Estimates, from a fitted model

CaHoLiTe₃ / ML-estimated shear modulus / 20.6 gigapascals
The ML-estimated bulk modulus of HN3, for what it's worth, is 9.0 GPa.
AgDy₂Br₇ has an ML-estimated band gap of 4.65 eV at room temperature.
The ML-estimated formation enthalpy of LiLaO₂ is -3.27 eV/atom.
Chapter 3 focuses on LuFe₅, with an ML-estimated shear modulus of 62 GPa.
-- ML-estimated band gap of Bi₂Hf₂S₇ is 1.7 electron-volts
Figure 3. Structure of RbSiSe₆, whose ML-estimated bandgap is 2.1 eV.
# room-temperature ML-estimated band gap for CsLiWO4
value = '6.3 eV'